Note: every value here is a machine-learned estimate of the named method's result; none was calculated or measured. Some random noise has been added.

For an interface holding F at 0.55 monolayer coverage between Ag(001) and Al-ended Ti2AlN(0001) (211 MAX structure) (remark: this method has passed no lab check, and failed one on pairs that react), we find the ML-r2SCAN+rVV10 relaxed separation work (lower of the values for leaving the impurity on the film or on the substrate) to be 1.2 J/m².
With the ML-r2SCAN+rVV10 functional, the work of adhesion (energy per area to part the interface into relaxed surfaces, leaving the impurity where the energy is lower) for the Pd(001)/Pd-ended delafossite-type PdCoO2(0001) interface after the addition of 6.1 Zr atoms per square nanometre (remark: this method has passed no lab check, and failed one on pairs that react) works out to 4.2 J/m2.
We report the ML-r2SCAN+rVV10 relaxed separation work (lower of the values for leaving the impurity on the film or on the substrate) for Pt(111) on Al2SiO5(001) (andalusite structure) with a sheet density of 4.1e14 Cl atoms per cm² where the two meet (remark: this method failed a lab check: a work of adhesion's change between two substrates) as 0.68 J/m².
Turning to ZrO2(001) (baddeleyite structure) coated with Co(0001), with 3.7e14 H atoms per square centimetre at the boundary (remark: not checked against measurements), the ML-r2SCAN relaxed film-substrate work of separation amounts to 1.46 J/m2.
Within ML-r2SCAN, the work of separation for Pd(111) on SrSnO3(001) (orthorhombic perovskite structure) with 0.93 ML of C between them (remark: not checked against measurements) comes to 1.2 J/m2.
The predicted impurity-modified work of separation for Ag(111) in contact with TaN(001) (rock salt structure) across an interface containing 13.2 atoms/nm² of H (remark: not checked against measurements), using ML-r2SCAN, is about 0.91 J/m².
ML-r2SCAN+rVV10 predicts the relaxed separation work for Au(111) bonded to C40-type TaSi2(11-21) with O at a dose of 1.4e15 cm^-2 in between (remark: this method has passed no lab check, and failed one on pairs that react) to be 0.92 J/m2.
The short answer is that the ML-r2SCAN+rVV10 relaxed work of separation (impurity left on the energetically preferred surface) for the CuAu(101)/Zr-ended ZrB2(0001) (aluminium diboride structure) stack with C impurities at 7.7e14 cm⁻² between the layers (remark: this method has passed no lab check, and failed one on pairs that react) is 2.57 J/m².
If you need the relaxed work of adhesion for the Au(111)/B-ended ReB2(0001) (rhenium diboride structure) interface after the addition of 3.9 Cl atoms per square nanometre (remark: not checked against measurements), ML-r2SCAN gives about 0.0 J/m2.
With ML-r2SCAN, the relaxed work of separation for an overlayer of AgMg(110) on wurtzite-type GaN(10-10) with a sheet density of 1.3e15 S atoms per cm² at the buried interface (remark: not checked against measurements) is 0.3 J/m2.
